Neural-network predictions for materials that may not exist

ML-DFT-r2SCAN run on tetragonal Ga3Zr5 [I4/mcm, #140] finished: resistivity × MFP, worst axis = 33.9 ×10⁻¹⁶ Ω m²
ML-DFT-r2SCAN run on orthorhombic Ir20ZnV7Al4 [Pbam, #55] finished: resistivity × MFP, worst axis = 47.8 ×10⁻¹⁶ Ω m²
ML-DFT-r2SCAN run on GaCu12Si2Ge2 [C2/c] finished: resistivity × MFP, worst axis = 16.5 ×10⁻¹⁶ Ω m²
ML-DFT-r2SCAN run on orthorhombic Ru3V [Pmmn, #59] finished: resistivity × MFP, worst axis = 11.7 ×10⁻¹⁶ Ω m²